At the ML-r2SCAN meta-GGA level, orthorhombic La₇Sn₂C₃O₁₆ [Pca2₁] (calculated at 300 K) shows a lattice thermal diffusivity of 0.59 mm²/s.

According to ML-r2SCAN meta-GGA, trigonal MgRu₂O₆ [P3̄1m] (calculated at 300 K) has a lattice thermal diffusivity of 2.22 mm²/s.